Values estimated by a neural network for known or invented materials (not simulated directly).

Q: What does ML-r²SCAN give for LaPtCu2 (R3m) (remark: without LO-TO splitting)?
A: The top zone-centre optical mode is 205 cm⁻¹.

Task: estimate the ML-r²SCAN result for Rb2ThF6 (P-62m) (remark: without LO-TO splitting).
Answer: top zone-centre optical mode 433 cm⁻¹

Task: estimate the ML-r²SCAN result for TiSn3O8 (Immm) (remark: without LO-TO splitting).
Answer: top zone-centre optical mode 772 cm⁻¹

Task: estimate the ML-r²SCAN result for SrCu2Al2 (P4/nmm) (remark: without LO-TO splitting).
Answer: top zone-centre optical mode 286 cm⁻¹

Task: estimate the ML-r2SCANh result for Hf3As2Se9 (P31m) (remark: without LO-TO splitting).
Answer: top zone-centre optical mode 250 cm⁻¹

Task: estimate the ML-r²SCAN result for Sn3AuO2 (P42/mnm) (remark: without LO-TO splitting).
Answer: top zone-centre optical mode 475 cm⁻¹

Task: estimate the ML-r²SCAN result for PtBi5 (Cm) (remark: without LO-TO splitting).
Answer: top zone-centre optical mode 142 cm⁻¹

Task: estimate the ML-r²SCAN result for YBiSe2Cl2O6 (P-1) (remark: without LO-TO splitting).
Answer: top zone-centre optical mode 847 cm⁻¹

Task: estimate the ML-r2SCAN+U result for MnTl2O5 (C2/c) (remark: without LO-TO splitting).
Answer: top zone-centre optical mode 665 cm⁻¹

Task: estimate the ML-r²SCAN result for Ca2PtMnO6 (R32) (remark: without LO-TO splitting).
Answer: top zone-centre optical mode 691 cm⁻¹

Q: What does ML-r2SCAN+rVV10 give for Cs2AlAsS5 (Pnma) (remark: without LO-TO splitting)?
A: The top zone-centre optical mode is 531 cm⁻¹.

Q: What does ML-HSE give for YHfTaS6 (P212121) (remark: without LO-TO splitting)?
A: The top zone-centre optical mode is 398 cm⁻¹.

Q: What does ML-r²SCAN give for Ag6TeO6 (R-3) (remark: without LO-TO splitting)?
A: The top zone-centre optical mode is 635 cm⁻¹.

Task: estimate the ML-r²SCAN result for TaTe (Fd-3m) (remark: without LO-TO splitting).
Answer: top zone-centre optical mode 189 cm⁻¹

Task: estimate the ML-r2SCANh result for Sc3Ga5O12 (Ia-3d) (remark: without LO-TO splitting).
Answer: top zone-centre optical mode 794 cm⁻¹

Task: estimate the ML-r²SCAN result for SrTh2Zn6 (F-43m) (remark: without LO-TO splitting).
Answer: top zone-centre optical mode 182 cm⁻¹

Task: estimate the ML-r2SCAN+rVV10 result for AlIn2Bi2As5Se6 (P2221) (remark: without LO-TO splitting).
Answer: top zone-centre optical mode 387 cm⁻¹

Q: What does ML-r2SCANh give for Si3Co4 (P-43m) (remark: without LO-TO splitting)?
A: The top zone-centre optical mode is 445 cm⁻¹.

Task: estimate the ML-r²SCAN result for CaMn2PN (Cmcm) (remark: without LO-TO splitting).
Answer: top zone-centre optical mode 690 cm⁻¹

Q: What does ML-r²SCAN give for Li6ZnBr8 (Fm-3m) (remark: without LO-TO splitting)?
A: The top zone-centre optical mode is 300 cm⁻¹.

Task: estimate the ML-r²SCAN result for Mn18Si2Po12Ge5 (R3) (remark: without LO-TO splitting).
Answer: top zone-centre optical mode 315 cm⁻¹

Q: What does ML-r²SCAN give for BaSrB2O5 (P21/c) (remark: without LO-TO splitting)?
A: The top zone-centre optical mode is 1421 cm⁻¹.

Task: estimate the ML-r²SCAN result for RbTcO4 (Pnma) (remark: without LO-TO splitting).
Answer: top zone-centre optical mode 974 cm⁻¹

Task: estimate the ML-r²SCAN result for Cr2ReO5 (Pnma) (remark: without LO-TO splitting).
Answer: top zone-centre optical mode 797 cm⁻¹

Task: estimate the ML-r2SCAN+rVV10 result for ZnSe2 (Pa-3) (remark: without LO-TO splitting).
Answer: top zone-centre optical mode 269 cm⁻¹

Task: estimate the ML-r²SCAN result for paraelectric SrBi2Nb2O9 (remark: without LO-TO splitting).
Answer: top zone-centre optical mode 841 cm⁻¹

Task: estimate the ML-r2SCAN+U+rVV10 result for Co(AsF6)2 (P-1) (remark: without LO-TO splitting).
Answer: top zone-centre optical mode 765 cm⁻¹

Q: What does ML-r²SCAN give for Ba6Y2HfAl6Te20 (P-1) (remark: without LO-TO splitting)?
A: The top zone-centre optical mode is 367 cm⁻¹.

Task: estimate the ML-r²SCAN result for Na9Si3Ge4B13O34 (Cmc21) (remark: without LO-TO splitting).
Answer: top zone-centre optical mode 1495 cm⁻¹

Task: estimate the ML-r²SCAN result for LaSiO3 (P21/c) (remark: without LO-TO splitting).
Answer: top zone-centre optical mode 996 cm⁻¹

Q: What does ML-r²SCAN give for CuGaMoO5 (Pbcn) (remark: without LO-TO splitting)?
A: The top zone-centre optical mode is 915 cm⁻¹.

Task: estimate the ML-r²SCAN result for In2Si3O9 (P63/m) (remark: without LO-TO splitting).
Answer: top zone-centre optical mode 1144 cm⁻¹